MgP4 (P41212), Sn on P's site, in the growth that favours it most; ML-r²SCAN with HSE06 band edges (remark: further charges may be stable); defect formation enthalpy with the Fermi energy at midgap 1.13 eV
tetragonal potassium monouranate (No. 139), Co replacing U, growth conditions giving the lowest defect formation energy; ML-r²SCAN with HSE06 band edges (remark: further charges may be stable); defect formation enthalpy with the Fermi energy at midgap 2.52 eV
Cs8Zn11GeS16 (P1), interstitial H; an ML model of the study of a defect (r²SCAN, against HSE06's band edges) (remark: further charges may be stable); E_form (mid-gap Fermi level, growth conditions favoring the defect) 1.23 eV
triclinic ordered Al2Se0.5S2.5 (No. 1), Se vacancy, growth conditions giving the lowest defect formation energy; ML-r²SCAN with HSE06 band edges (remark: further charges may be stable); defect formation enthalpy with the Fermi energy at midgap 1.62 eV
monoclinic Sb2AsS2 (No. 12), Se replacing S, growth conditions giving the lowest defect formation energy; ML-r²SCAN+rVV10 with HSE06 band edges (remark: further charges may be stable); defect formation enthalpy with the Fermi energy at midgap -0.01 eV
Ba7Y2Zr2Ta2S19 (Pm), Ba vacancy, in the growth that favours it most; ML-r²SCAN with HSE06 band edges (remark: further charges may be stable); defect formation enthalpy with the Fermi energy at midgap 1.49 eV
monoclinic InSbTe (No. 6), Se replacing Te, growth conditions giving the lowest defect formation energy; ML-r²SCAN+rVV10 with HSE06 band edges (remark: further charges may be stable); defect formation enthalpy with the Fermi energy at midgap 0.02 eV
tetragonal Li2NdCuOSeS (No. 129), N replacing O; an ML model of the study of a defect (r²SCAN+rVV10, against HSE06's band edges) (remark: further charges may be stable); E_form (mid-gap Fermi level, growth conditions favoring the defect) 1.94 eV
rhombohedral silicon oxide phosphate (No. 148), F replacing O, growth conditions giving the lowest defect formation energy; ML-r²SCAN with HSE06 band edges (remark: further charges may be stable); defect formation enthalpy with the Fermi energy at midgap 1.32 eV
monoclinic Hf3Sn2S8 (No. 12), S vacancy, growth conditions giving the lowest defect formation energy; ML-r²SCAN+rVV10 with HSE06 band edges (remark: further charges may be stable); defect formation enthalpy with the Fermi energy at midgap 1.33 eV
monoclinic Zn2Se3O8 (No. 15), O interstitial, growth conditions giving the lowest defect formation energy; ML-r²SCAN with HSE06 band edges (remark: further charges may be stable); defect formation enthalpy with the Fermi energy at midgap 1.35 eV
cubic ordered In0.75Ga0.25As (No. 215), O replacing As, growth conditions giving the lowest defect formation energy; ML-r²SCAN+rVV10 with HSE06 band edges (remark: further charges may be stable); defect formation enthalpy with the Fermi energy at midgap 1.66 eV
orthorhombic AgCuZrS3 (No. 62), S vacancy, growth conditions giving the lowest defect formation energy; ML-r²SCAN+rVV10 with HSE06 band edges (remark: further charges may be stable); defect formation enthalpy with the Fermi energy at midgap 1.98 eV
orthorhombic La2ScTaO7 (No. 74), O vacancy, growth conditions giving the lowest defect formation energy; ML-r²SCAN with HSE06 band edges (remark: further charges may be stable); defect formation enthalpy with the Fermi energy at midgap -1.43 eV
tetragonal Au2CuPS4 (No. 82), Zn interstitial defect; an ML model of the study of a defect (r²SCAN, against HSE06's band edges) (remark: further charges may be stable); E_form (mid-gap Fermi level, growth conditions favoring the defect) 2.78 eV
KAu(N3)4 (C2/c), Be on K's site, in the growth that favours it most; ML-r²SCAN with HSE06 band edges (remark: further charges may be stable); defect formation enthalpy with the Fermi energy at midgap 1.91 eV
orthorhombic elemental phosphorus (No. 64), substitutional Si, growth conditions giving the lowest defect formation energy; ML-r²SCAN+rVV10 with HSE06 band edges (remark: further charges may be stable); defect formation enthalpy with the Fermi energy at midgap 0.98 eV
Mg5SeS4 (I4/mmm), Tm on Mg's site, in the growth that favours it most; ML-r²SCAN with HSE06 band edges (remark: further charges may be stable); defect formation enthalpy with the Fermi energy at midgap -0.67 eV
orthorhombic tin(IV) oxide (No. 62), Cu interstitial defect, growth conditions giving the lowest defect formation energy; ML-r²SCAN with HSE06 band edges (remark: further charges may be stable); defect formation enthalpy with the Fermi energy at midgap -0.12 eV
orthorhombic MgBe3O4 (No. 31), O vacancy, growth conditions giving the lowest defect formation energy; ML-r²SCAN with HSE06 band edges (remark: further charges may be stable); defect formation enthalpy with the Fermi energy at midgap 1.56 eV
tetragonal CdIn2TiAs4 (No. 121), H interstitial defect; an ML model of the study of a defect (r²SCAN+rVV10, against HSE06's band edges) (remark: further charges may be stable); E_form (mid-gap Fermi level, growth conditions favoring the defect) 1.53 eV
monoclinic CsSrDySe3 (No. 14), Sr vacancy, growth conditions giving the lowest defect formation energy; ML-r²SCAN with HSE06 band edges (remark: further charges may be stable); defect formation enthalpy with the Fermi energy at midgap 0.71 eV
monoclinic ordered In0.25Al0.75N (No. 8), Mn replacing Al; an ML model of the study of a defect (r²SCAN, against HSE06's band edges) (remark: further charges may be stable); E_form (mid-gap Fermi level, growth conditions favoring the defect) 0.97 eV
Ag2InGaS4 (I-4), N on S's site, in the growth that favours it most; ML-r²SCAN with HSE06 band edges (remark: further charges may be stable); defect formation enthalpy with the Fermi energy at midgap 3.12 eV
orthorhombic rubidium tetrathiophosphate (No. 62), S vacancy, growth conditions giving the lowest defect formation energy; ML-r²SCAN+rVV10 with HSE06 band edges (remark: further charges may be stable); defect formation enthalpy with the Fermi energy at midgap 0.95 eV
tetragonal scandium(III) fluoride (No. 129), F interstitial, growth conditions giving the lowest defect formation energy; ML-r²SCAN with HSE06 band edges (remark: further charges may be stable); defect formation enthalpy with the Fermi energy at midgap -0.30 eV
orthorhombic bismuth tetrathiophosphate (No. 73), Se replacing S, growth conditions giving the lowest defect formation energy; ML-r²SCAN+rVV10 with HSE06 band edges (remark: further charges may be stable); defect formation enthalpy with the Fermi energy at midgap 0.04 eV
orthorhombic Al4SnO7 (No. 31), Rh interstitial defect; an ML model of the study of a defect (r²SCAN, against HSE06's band edges) (remark: further charges may be stable); E_form (mid-gap Fermi level, growth conditions favoring the defect) 3.31 eV
tetragonal AgCuBeSiTe4 (No. 82), H interstitial defect; an ML model of the study of a defect (r²SCAN, against HSE06's band edges) (remark: further charges may be stable); E_form (mid-gap Fermi level, growth conditions favoring the defect) 1.55 eV
monoclinic AgInSeS (No. 9), Na replacing Ag, growth conditions giving the lowest defect formation energy; ML-r²SCAN+rVV10 with HSE06 band edges (remark: further charges may be stable); defect formation enthalpy with the Fermi energy at midgap 0.32 eV
hexagonal gallium monoarsenide (No. 186), H interstitial defect, growth conditions giving the lowest defect formation energy; ML-r²SCAN with HSE06 band edges (remark: further charges may be stable); defect formation enthalpy with the Fermi energy at midgap 2.23 eV
orthorhombic Ga2Al2As2O9 (No. 55), Ag replacing As, growth conditions giving the lowest defect formation energy; ML-r²SCAN with HSE06 band edges (remark: further charges may be stable); defect formation enthalpy with the Fermi energy at midgap 2.23 eV